# Approximate values from a learned model for known or invented materials

When the (10-12) Li6CoS4 surface [P63mc] (from the bulk band edges) is calculated with ML-r2SCAN, the ionization potential is 4.46 eV. We ran ML-HSE06 on the (001) LaTeO4Br surface [P-1] (from the bulk band edges) and found that its ionization potential is 8.05 eV. We ran ML-HSE06 on the (10-1) Sb2MnTe4 surface [C2/m] (from the bulk band edges) and found that its ionization potential is 4.83 eV. We ran ML-r2SCAN on the (11-1) BaTi(AsO4)2 surface [C2/m] (from the bulk band edges) and found that its ionization potential is 8.03 eV. When the (100) NiP2O6 surface [Pbcn] (from the bulk band edges) is calculated with ML-HSE06, the ionization potential is 8.95 eV. We ran ML-r²SCAN+rVV10 on the (21-31) surface of ZnInPTe [R3m] (from the bulk band edges) and found that its ionization potential is 5.23 eV. When the (100) surface of Zn3VTe4 [P-43m] (from the bulk band edges) is calculated with ML-r²SCAN+rVV10, the ionization potential is 4.69 eV. When the (20-1) ordered Mg0.5Zn0.5S surface [Cm] (from the bulk band edges) is calculated with ML-r²SCAN+rVV10, the ionization potential is 6.58 eV.